Surrogate-model predictions

We ran ML-predicted r2SCAN+rVV10 on Sc(0001)/Ta$_2$O$_5$(100) (remark: this method failed a lab check: a work of adhesion's change between two substrates) and found that its W$_{sep}$ is 3.2 J/m2.